compound  symmetry  functional  result
VIr2Rh3  P4/mmm, no. 123  ML-r2SCAN  position of the reflectivity dip 508 nm
ScHfPS2  P3m1, no. 156  ML-r2SCAN  predicted lowest direct bandgap including spin-orbit interaction 1.24 eV
V2TaN2  I4/mmm, no. 139  ML-r2SCAN  N(EF) 0.472 per eV per atom
Nb2Cd2Si3  Fmm2  ML-r2SCAN  lowest bulk plasmon energy 16.7 eV